Surrogate-model predictions for known or invented materials (not simulated directly):

When P42/mnm RuO2(100) on Aea2 Si2CN4(100) is calculated with ML-r2SCAN+rVV10 (remark: this method failed a lab check), the work per unit area to separate the interface into two free surfaces is 1.73 J/m^2.
When glassy 42.5Ta2O5·50.7SiO2·6.7Al2O3 is calculated with ML-r2SCAN (remark: a learned potential made the glass), the total dielectric constant (electronic + ionic) is 10.2.
When a pair of Cd_Zn and Zn_Cd antisite defects in ordered Cd0.875Zn0.125Se (F-43m, No. 216) (charge: 0) is calculated with ML-r2SCAN+rVV10, the antisite pair formation energy (nearby sites) is -0.08 eV.
When glassy Ni47Hf20Nb15N18 is calculated with ML-r2SCAN (remark: a learned potential made the glass; the modulus is about 15% above a fully relaxed glass's), the elastic modulus (E) is 141 GPa.